crystal	symmetry	system	functional	remark	result
Ba2Au7Ga	P-4m2	(113) surface	ML-RPBE	-	E<sub>ad</sub> of H using RPBE 0.09 eV
PrLuO<sub>3</sub> perovskite	-	-	ML-HSE	-	optical dielectric constant 4.06
Ba<sub>3</sub>Mg<sub>9</sub>Bi<sub>4</sub>I<sub>4</sub>Br<sub>8</sub>	P4/mmm	(110) surface	ML-r²SCAN	-	surface energy per unit area 0.26 J/m²
SrRhIrP<sub>2</sub>	P3<sub>2</sub>21	vanadium on the Ir site	ML-HSE	further charges may be stable	transition level ε(+1/0) measured from the VBM 0.10 eV
SrBi<sub>2</sub>O<sub>6</sub>	P-31m	Cr<sub>Bi</sub> defect	ML-r2SCAN with HSE06 band edges	further charges may be stable	transition level ε(+1/0) measured from the VBM 1.56 eV
Ce<sub>4</sub>Co<sub>2</sub>Ni<sub>3</sub>Ge<sub>8</sub>Rh<sub>3</sub>	P-4m2	-	ML-r²SCAN	-	heat of formation -0.73 eV atom⁻¹
CdGa4As4S	I-4	-	ML-r²SCAN	-	m<sub>h</sub>* 0.43 m_e
Re(0001) on SiO2(100) (rutile structure)	-	-	ML-r2SCAN+rVV10 with HSE06 band edges	-	electron injection barrier 2.92 eV
V(110)/1L PdSe<sub>2</sub> contact	-	-	ML-r2SCAN+rVV10	-	rigid work of separation 5.47 J/m²
a-GaAsTeSe (atomic ratio Ga:As:Te:Se = 11:13:54:22)	-	-	ML-HSE	a learned potential made the glass	predicted bandgap without tail states 1.38 eV
Hf4PdN2	Cmcm	(110) surface	ML-r²SCAN	-	work function Φ 3.49 eV
germanium dioxide	P4<sub>2</sub>/nmc	(103) surface, from the bulk band edges	ML-r2SCAN+rVV10	-	IP 8.63 eV
Rb2TlInF6	Fm-3m	-	ML-r²SCAN	-	shear modulus μ 11.9 GPa
Ba6Si12B2Te3C4	P-1	-	ML-r²SCAN	-	shear modulus μ 33.4 GPa
interface of ZnCdSe (Zn fraction 0.5) with AlAsSb (Sb fraction 0.6875) (substrate: InP(001))	-	-	ML-HSE06 with spin–orbit coupling	this method failed a lab check	band offset VBM(Zn<sub>0.5</sub>Cd<sub>0.5</sub>Se) − VBM(AlAs<sub>0.3125</sub>Sb<sub>0.6875</sub>) -1.18 eV
KBaTa<sub>2</sub>O<sub>6</sub>	Fm-3m	(110) surface	ML-r²SCAN	-	surface energy per unit area 1.47 J/m²
ZnB3ON3	Pbca	-	ML-r²SCAN	-	shear modulus μ 118 GPa
KLaTa<sub>2</sub>O<sub>7</sub>	I-4m2	(101) surface	ML-r²SCAN	-	IP 5.57 eV
NaLiTlF5	C2/c	-	ML-r²SCAN	without LO-TO splitting	top zone-centre optical mode 547 cm^-1
WMo<sub>2</sub>B<sub>3</sub>	Cmcm	-	ML-r²SCAN	-	predicted band gap 0.00 eV
ZnGeF4	P-1	-	ML-r²SCAN	-	predicted band gap 4.31 eV
Mn<sub>3</sub>Pd	P6<sub>3</sub>/mmc	(10-10) surface	ML-RPBE	-	E<sub>ad</sub> of H using RPBE -0.36 eV
AgCu2	Cm	-	ML-r²SCAN	-	predicted band gap 0.00 eV
LiTa11Al6Zn18	C2	-	ML-GGA-PBEsol	-	heat of formation -0.15 eV atom⁻¹